# ML estimates for known or invented materials

When BiGe15Sb32Zn16 in P-4 is calculated with ML-HSEsol, the predicted band gap is 0.0 eV.

When Ge3Si4Sr in P4332 is calculated with ML-DD-r2SCANH, the predicted band gap is 0.6 eV.

We ran ML-HSE06 on CaGe4Te5 in C2/m and found that its predicted band gap is 1.0 eV.

We ran ML-HSE06 on Pd·NH3 in Aem2 and found that its predicted band gap is 1.4 eV.

When AlBr6Y in C2/c is calculated with ML-HSE06, the predicted band gap is 4.7 eV.

When Rb6CsYTi2As6 in Ibam is calculated with ML-HSE06, the predicted band gap is 1.3 eV.

We ran ML-GW (G₀W₀@r2SCAN) on CsNbS4 in P21 and found that its predicted band gap is 2.3 eV.

When MgO4Si2 in Pmma is calculated with ML-HSE06, the predicted band gap is 4.2 eV.

When Au2S4Sr in Pnma is calculated with ML-HSE06, the predicted band gap is 1.6 eV.

When Se2TlY in R-3m is calculated with ML-HSE06, the predicted band gap is 1.7 eV.

When Cu2Se3 in P-31c is calculated with ML-HSE06, the predicted band gap is 0.0 eV.

When Ca2Cl7K2Rb in Imm2 is calculated with ML-HSE06, the predicted band gap is 6.5 eV.

We ran ML-GW (G₀W₀@HSE06) on Ga2Se2Te in Cc and found that its predicted band gap is 2.3 eV.

We ran ML-GW (G₀W₀@r2SCAN) on MgNa2O4Si in Pc and found that its predicted band gap is 7.5 eV.

We ran ML-HSE06 on FrSbSe3 in P21 and found that its predicted band gap is 1.9 eV.

When Ga2MgO6Si in I-42d is calculated with ML-HSEsol, the predicted band gap is 5.2 eV.

When C14H8FeN8 in Cc is calculated with ML-HSE06, the predicted band gap is 3.0 eV.

When AlIrMnNb in P1 is calculated with ML-HSE06, the predicted band gap is 0.3 eV.

When Dy2MoO6 in C2/c is calculated with ML-HSE06 (remark: 4f levels left out), the predicted band gap is 3.4 eV.

We ran ML-HSE06 on Na2Cu2SnS4 in Fmm2 and found that its predicted band gap is 1.7 eV.

When AlNaO4Pt in Imma is calculated with ML-HSE06, the predicted band gap is 3.5 eV.

We ran ML-HSE06+D3 on Na4CeY3S8 in R-3m and found that its predicted band gap is 2.7 eV.

When Rb4Se5U in I4/m is calculated with ML-HSE06, the predicted band gap is 1.5 eV.

When GeSe4Sr2 in P21/m is calculated with an ML model of an optimally tuned hybrid with spin-orbit coupling, the predicted band gap is 2.9 eV.

When GeOsZn in Fdd2 is calculated with ML-QSGW, the predicted band gap is 0.9 eV.

We ran ML-HSE06 on GaGd2RhO6 in R3 and found that its predicted band gap is 3.6 eV.

We ran ML-HSE06 on Pd5SbSe2 in I4/mmm and found that its predicted band gap is 0.0 eV.

We ran ML-HSE06 on AsNO3Ti in P21/c and found that its predicted band gap is 3.2 eV.

When Be2Si2AsP3 in C2 is calculated with ML-GW (G₀W₀@r2SCAN), the predicted band gap is 2.0 eV.

When Ni2TiO4 (nickel orthotitanate) in P4122 is calculated with ML-HSE06, the predicted band gap is 3.7 eV.

When CuMn2O24P6V3 in P1 is calculated with ML-HSE06, the predicted band gap is 1.9 eV.

We ran ML-HSE06 on As4Cu3K2O12 in C2/m and found that its predicted band gap is 3.4 eV.